ML estimates for materials that may not exist (not calculations).

1. Si$_{8}$H$_{6}$N$_{4}$OF$_{10}$ [P2$_{1}$]: ML-r²SCAN+rVV10 C12 12 GPa